Surrogate-model predictions for known or invented materials:

tetragonal La$_{11}$SiNiSn$_3$Ge$_3$ (#123)
functional: ML-r2SCAN meta-GGA
elastic tensor component C$_{44}$: 25.0 GPa

monoclinic BaCa$_5$Bi$_4$ (#12)
functional: ML-r2SCAN+rVV10
elastic tensor component C$_{44}$: 15.7 GPa